Output of a DFT surrogate for possibly hypothetical materials.

Task: estimate the ML-r²SCAN+rVV10 with HSE06 band edges result for Si on Al's site in Al4As3P [R-3m] (in the growth that favours it most) (remark: further charges may be stable).
Answer: formation energy with the Fermi level at midgap 0.25 eV

Task: estimate the ML model of the study of a defect (r²SCAN+rVV10, against HSE06's band edges) result for arsenic-site zinc in scandium arsenate [I41/amd] (remark: further charges may be stable).
Answer: defect formation energy at mid-gap under the most favorable growth conditions 4.06 eV

Task: estimate the ML-r²SCAN with HSE06 band edges result for hafnium-site niobium in hafnium zirconium oxide (HfZr3O8) [P1] (defect formation energy minimized over growth conditions) (remark: further charges may be stable).
Answer: formation energy with the Fermi level at midgap 0.07 eV

Q: What does an ML model of the study of a defect (r²SCAN+rVV10, against HSE06's band edges) give for Co on In's site in MgIn2SnAs4 [I-42m] (remark: further charges may be stable)?
A: The defect formation energy at mid-gap under the most favorable growth conditions is 1.79 eV.

Task: estimate the ML-r²SCAN with HSE06 band edges result for titanium-site rhodium in potassium metatitanate [Cmcm] (defect formation energy minimized over growth conditions) (remark: further charges may be stable).
Answer: formation energy with the Fermi level at midgap 1.04 eV

Q: What does ML-r²SCAN with HSE06 band edges give for a tin-on-antimony antisite defect in Sb4SnO7 [Pmn21] (defect formation energy minimized over growth conditions) (remark: further charges may be stable)?
A: The formation energy with the Fermi level at midgap is 0.75 eV.

Q: What does an ML model of the study of a defect (r²SCAN, against HSE06's band edges) give for barium-site lanthanum in Ba3SrTi2Ge2O12 [P-1] (remark: further charges may be stable)?
A: The defect formation energy at mid-gap under the most favorable growth conditions is -1.00 eV.

Task: estimate the ML-r²SCAN with HSE06 band edges result for a cadmium-on-zinc antisite defect in cadmium zinc sulfide (CdZnS2) [Pmc21] (defect formation energy minimized over growth conditions) (remark: further charges may be stable).
Answer: formation energy with the Fermi level at midgap 0.03 eV